According to ML-DFT (r2SCAN), BeZn3MgSe5 (#156) has an optical dielectric constant calculated with r2SCAN of 5.72.
At the ML-DFT-PBEsol level, Sc5As4Te (#194) shows an electrical resistivity at 300 K of 20.4 μΩ cm.
At the ML-r2SCAN+rVV10 level, amorphous S75W20Ca5 oxynitride with 15% N (remark: a learned potential made the glass) shows a Young modulus of 44.1 GPa.
According to ML-DFT (r2SCAN), Zr5Mg5Si2Ge3O25 (#2) has an effective mass of electrons of 1.74 m_0.